Machine-learning estimates for known or invented materials:

We ran ML-r²SCAN+rVV10 on amorphous Se$_{0.51}$Ge$_{0.35}$S$_{0.14}$ (remark: a learned potential made the glass) and found that its mean coordination is 2.7.

We ran ML-r²SCAN+rVV10 on amorphous Ag40Ge7Sb8Se45 (remark: a learned potential made the glass) and found that its mean coordination is 4.8.

We ran ML-r²SCAN+rVV10 on amorphous Ge19Ga17Se64 (remark: a learned potential made the glass) and found that its mean coordination is 2.9.

We ran ML-r²SCAN+rVV10 on amorphous Zr$_{0.72}$H$_{0.15}$N$_{0.07}$C$_{0.06}$ (2.025 g/cc) (remark: a learned potential made the glass; the potential biases the coordination) and found that its mean coordination is 8.5.